Learned estimates of DFT results for known or invented materials

Crystal	Symmetry	Functional	Imaginary part of the dielectric constant due to interband transitions at 0.75 eV
BaRhIrSi2	I-4m2	ML-r²SCAN	17.8
Dy2Mn3Ge5	Ibam	ML-r²SCAN	43.8
Cu6Ni3Sn2Sb	R-3	ML-r²SCAN	36.2
SrScInAu	R3m	ML-r²SCAN	29.1
Mg3Ir3Si	R-3m	ML-r²SCAN	26.3
La2CoAuC	P4/mmm	ML-r²SCAN	36.5
Ni2RhSn	Cmcm	ML-r²SCAN	54
La4AsPTe2	P2/m	ML-r2SCAN+rVV10	7.6